Predictions of a model fitted to DFT for materials that may not exist (not first-principles results).

According to ML-r²SCAN, Sr3Y9HfSi2N15 in Immm has a G-modulus of 102 GPa.
At the ML-r²SCAN level, BiCuOSe(001) in P4/nmm (from the bulk band edges) shows a valence band maximum below the vacuum level of 4.78 eV.
At the ML-r²SCAN level, Ca(IO3)2·H2O(011) in P2_1/c shows a valence band maximum below the vacuum level of 6.98 eV.
At the ML-GGA-PBEsol level, the (10-10) surface of CuSc4N3 in P63/mmc shows a work function Φ of 2.84 eV.